Estimated by a model fitted to DFT

ML-predicted DFT-HSE06 predicts that an interstitial beryllium atom adjacent to an interstitial nitrogen atom (Be_i–N_i) in monoclinic zirconium(IV) oxide has a binding energy (positive if they attract) (Be_i(+2) + N_i(+1) → Be_i–N_i(+3)) of 0.03 eV.
estimated DFT-HSE06 predicts that Hf on Cu's site next to Hf on Cu's site in Cu2O [Pn-3m] has a binding energy (positive if they attract) (Fermi level at mid-gap) of -0.17 eV.
ML-estimated DFT-HSE06 predicts that carbon incorporated on the oxygen sublattice adjacent to an interstitial beryllium atom (C_O–Be_i) in hafnium zirconate [Pc] (ordered arrangement of the alloy atoms) has a binding energy (positive if they attract) (C_O(0) + Be_i(+2) → C_O–Be_i(+2)) of 1.13 eV.
ML-estimated DFT-HSE06 gives bromine incorporated on the oxygen sublattice adjacent to silicon incorporated on the oxygen sublattice (Br_O–Si_O) in β-gallium sesquioxide a binding energy (positive if they attract) (Br_O(+1) + Si_O(0) → Br_O–Si_O(+1)) of 0.32 eV.
ML-DFT-HSE06 predicts that boron incorporated on the silicon sublattice adjacent to an interstitial copper atom (B_Si–Cu_i) in alpha-quartz silicon(IV) oxide has a binding energy (positive if they attract) (B_Si(0) + Cu_i(+1) → B_Si–Cu_i(+1)) of 2.52 eV.
ML-predicted DFT-HSE06 predicts that Al on B's site next to Sn on B's site in h-BN [P63/mmc] has a binding energy (positive if they attract) (between neutral defects) of 0.36 eV.
ML-DFT-HSE06 predicts that arsenic incorporated on the oxygen sublattice adjacent to an interstitial cobalt atom (As_O–Co_i) in θ-aluminum(III) oxide has a binding energy (positive if they attract) (As_O(+3) + Co_i(+2) → As_O–Co_i(+5)) of -1.83 eV.
estimated DFT-HSE06 predicts that silver incorporated on the zinc sublattice adjacent to iron incorporated on the zinc sublattice (Ag_Zn–Fe_Zn) in wurtzite zinc monoxide [P6_3mc] has a binding energy (positive if they attract) (between neutral defects) of 1.31 eV.
ML-estimated DFT-HSE06 predicts that a substitutional nitrogen atom adjacent to an interstitial iron atom (N_Si–Fe_i) in diamond cubic elemental silicon has a binding energy (positive if they attract) (between neutral defects) of 1.31 eV.
surrogate DFT-HSE06 predicts that Ge on Ga's site next to N on As's site in zinc-blende GaAs [F-43m] has a binding energy (positive if they attract) (Ge_Ga(+1) + N_As(0) → Ge_Ga–N_As(+1)) of -0.2 eV.
surrogate DFT-HSE06 gives vanadium (V, which isn't a vacancy) on Si's site next to vanadium (V, which isn't a vacancy) on Si's site in 4H-SiC [P63mc] a binding energy (positive if they attract) (vanadium_Si(-1) + vanadium_Si(-1) → vanadium_Si–vanadium_Si(-2)) of -0.22 eV.
surrogate DFT-HSE06 gives zirconium incorporated on the silicon sublattice adjacent to zirconium incorporated on the silicon sublattice (Zr_Si–Zr_Si) in zircon-type hafnium(IV) silicate a binding energy (positive if they attract) (Zr_Si(-1) + Zr_Si(0) → Zr_Si–Zr_Si(-1)) of 0.33 eV.
ML-predicted DFT-HSE06 gives tellurium incorporated on the nitrogen sublattice adjacent to an interstitial chromium atom (Te_N–Cr_i) in wurtzite aluminium nitride a binding energy (positive if they attract) (between neutral defects) of 1.21 eV.
surrogate DFT-HSE06 predicts that scandium incorporated on the aluminum sublattice adjacent to tantalum incorporated on the aluminum sublattice (Sc_Al–Ta_Al) in zinc-blende aluminium arsenide [F-43m] has a binding energy (positive if they attract) (between neutral defects) of 0.14 eV.
ML-predicted DFT-HSE06 gives Cd on Zn's site next to Ge on In's site in InGaZnO4 [P2/m] (an ordered alloy) a binding energy (positive if they attract) (Fermi level at the valence band's top) of -0.12 eV.
ML-DFT-HSE06 gives interstitial Li next to interstitial N in C [Fd-3m] a binding energy (positive if they attract) (Li_i(+1) + N_i(0) → Li_i–N_i(+1)) of 1.78 eV.